Estimates, from a fitted model

Columns: ML-estimated Debye temperature [K]; ML-estimated bulk modulus B [GPa]; ML-estimated nanoindentation hardness [GPa]; ML-estimated shear modulus [GPa]
YCo₂Si₁.₉₈Ge₀.₀₂ 495 140 8.8 96
PdAsGe (space group F4̄3m, cubic) 290 110 6.2 47.2
LaMgBi 224 49 2.36 29.6
Cs₀.₉Rb₀.₁Ni₂Se₂ 158 31 2.04 13.9
DySn₂Rh₃ 305 150 6.3 62
Ni₀.₉₉Co₂.₃₁Ge 371 190 3.53 65
SrPCl₃ 200 22 1.18 10.1
Te₅PtF 185 39 1.64 22.5